# Surrogate-model predictions for materials that may not exist (not first-principles results)

ML-r2SCAN+rVV10 run on amorphous Sn–Se (27 at.% Sn and 73 at.% Se) (remark: a learned potential made the glass) finished: elastic modulus (E) = 19.4 GPa
ML-r2SCAN+rVV10 run on amorphous Fe–As (56 at.% Fe and 44 at.% As) (remark: a learned potential made the glass) finished: elastic modulus (E) = 78 GPa
ML-r2SCAN+rVV10 run on amorphous Ge–Te–S (22 at.% Ge, 45 at.% Te and 33 at.% S) (remark: a learned potential made the glass) finished: elastic modulus (E) = 18.2 GPa
ML-r2SCAN+rVV10 run on amorphous Hf-Mg-O-N (cation ratio Hf:Mg = 86:14, N/(N+O) = 0.38) (remark: a learned potential made the glass) finished: elastic modulus (E) = 160 GPa
ML-r2SCAN+rVV10 run on amorphous ZrTiYOx (Zr:Ti:Y = 47:34:19) (remark: a learned potential made the glass) finished: elastic modulus (E) = 130 GPa
ML-r2SCAN+rVV10 run on amorphous As61Nb39 oxide (remark: a learned potential made the glass) finished: elastic modulus (E) = 53 GPa
ML-r2SCAN+rVV10 run on amorphous HfLaSiScOx (Hf:La:Si:Sc = 40:30:20:10) (remark: a learned potential made the glass) finished: elastic modulus (E) = 103 GPa
ML-r2SCAN+rVV10 run on amorphous Ba-Nb-O-N (cation ratio Ba:Nb = 68:32, N/(N+O) = 0.72) (remark: a learned potential made the glass) finished: elastic modulus (E) = 41.1 GPa
ML-r2SCAN+rVV10 run on amorphous SiMgZnPOx (Si:Mg:Zn:P = 57:20:12:11) (remark: a learned potential made the glass) finished: elastic modulus (E) = 71 GPa
ML-r2SCAN+rVV10 run on amorphous Hf48Ge31La21 oxide (remark: a learned potential made the glass) finished: elastic modulus (E) = 103 GPa
ML-r2SCAN+rVV10 run on amorphous Ti-La-O-N (cation ratio Ti:La = 91:9, N/(N+O) = 0.5) (remark: a learned potential made the glass) finished: elastic modulus (E) = 151 GPa
ML-r2SCAN+rVV10 run on amorphous In13Ag3Se67Te17 (remark: a learned potential made the glass) finished: elastic modulus (E) = 21.0 GPa